Estimates from a network trained on simulations (not first-principles results).

With ML-r2SCAN, we obtain for an isolated Zr solute atom in silver (Fm-3m, #225) a heat of solution from its element of 0.39 eV.

Calculations on Cu on B's site in Li2CuSnBS5 (C2221) with ML-HSE06 (remark: further charges may be stable) yield a transition level above valence band (+1/0) of 0.07 eV.

Calculations on scandium tellurite (Cc, #9) with ML-r2SCAN yield a static permittivity of 15.5.

Calculations on a film of amorphous Pr<sub>0.8</sub>Zr<sub>0.2</sub>O<sub>1.6</sub> on GaN with ML-r²SCAN with hybrid band edges (remark: a learned potential made the glass; this method failed a lab check; 4f levels left out) yield an electron barrier of 1.56 eV.